Crystal  Space group  Functional  Result
SrCu₁₀O₆  Pnna  ML-r2SCAN+U and HSE06  electronic dielectric constant 5.39
β-Lu₂Si₂O₇(110) on top of half-Heusler VFeSb(110)  -  ML-r2SCAN+rVV10 with HSE06 band edges  valence band step from VFeSb to Lu₂Si₂O₇ -3.81 eV